1. orthorhombic F3Sb (space group Cmce): ML-r²SCAN+rVV10 (remark: without LO-TO splitting) top optical phonon 574 cm-1
2. rhombohedral MoRe2ZnTiY2 (space group R3m): ML-r²SCAN plasma frequency 2.8 eV
3. monolayer PdS2 supported on Cu(100): ML-r²SCAN+rVV10 with HSE06 band edges (remark: this method failed a lab check) electron barrier 0.6 eV
4. orthorhombic ZnMgS2(120) surface (space group Pna21): ML-r²SCAN surface energy 0.5 J/m2
5. amorphous Hf37Cu33Al30 oxynitride with 11% N: ML-r²SCAN (remark: a learned potential made the glass) static dielectric constant 15
6. tetragonal Sr2ZnN2(001) grown on monoclinic CuAl(001): ML-r²SCAN+rVV10 (remark: this method failed a lab check) work of separation 1.9 J/m²
7. orthorhombic Ca4BaGe2 (space group Cmmm): ML-GGA-PBEsol predicted band gap 0.0 eV
8. LaAl0.75Sc0.25O3/LaGaO3 heterostructure on LaAl0.75Sc0.25O3(001): an ML model of a dielectric-dependent hybrid + SOC (remark: this method failed a lab check) electron barrier from the first layer into the second -0.3 eV
9. FeTe6O13 (space group P-1): ML-r²SCAN+U and HSE06 static permittivity 25
10. tetragonal Ni4YAs2 (space group P42/mnm): ML-r²SCAN mean linear thermal expansion at 300 K 12 ppm/K
11. trigonal AlLiC2O6 (space group P3221), calculated at 300 K: ML-r²SCAN isotopically pure lattice thermal conductivity 4 W/(m K)
12. bilayer AsI3: ML-r²SCAN+rVV10 (remark: this method failed a lab check) work of separation 0.21 J/m²